All results below come from a machine-learned surrogate that estimates what the named method would give; none is a calculation or measurement. Some random noise has been added.

According to estimated HSE06, the binding energy (separated minus paired, all defects neutral) for Li on the Ga sublattice and the Se_Sb substitutional defect on neighbouring sites in GaSb (F-43m) equals 1.8 eV.
The predicted pairing energy (isolated neutral defects minus neutral pair, positive if bound) for the nearest-neighbour configuration of substitutional Bi on the Ge site and the Te_O substitutional defect in rutile GeO2, using estimated HSE06, is -0.47 eV.
Density functional theory with estimated HSE06 puts the defect binding energy (pair and separate parts all uncharged, positive means bound) for a single Ge atom replacing Si in the first coordination shell of Se at a site normally held by C in 3C-SiC at about 1.2 eV.
In estimated HSE06, the complex binding energy (sum of the two neutral formation energies minus that of the neutral pair) associated with cubic BN with the Ti_i defect sitting right next to the Nb-on-B substitution is 1.8 eV.
For an interstitial Zr atom adjacent to an interstitial Mo atom in InP (F-43m) (remark: all defects neutral), the defect-defect binding energy expected from estimated HSE06 is 1.3 eV.
The estimated HSE06 value of the neutral complex binding energy for the Sb-on-O substitution paired with the C_Ga substitutional defect at nearest-neighbour distance in β-Ga2O3 is about 1.61 eV.
When a single Sb atom replacing Zn immediately neighbouring the H_O substitutional defect in crystalline InGaZnO4, with Ga and Zn ordered in rows is treated with estimated HSE06, the binding energy (drop in energy from two distant neutral defects to one neutral pair) is 2.06 eV.
If estimated HSE06 is used for a single S atom replacing O and the C_O substitutional defect on neighbouring sites in HfO2 (Pca21), the resulting defect binding energy (pair and separate parts all uncharged, positive means bound) is 0.9 eV.
Modelling a vacancy left by a missing Mo atom in the first coordination shell of Si on the Mo sublattice in monolayer MoTe2 with estimated HSE06, one finds that the association energy (energy released on pairing, with all species neutral) is 0.6 eV.
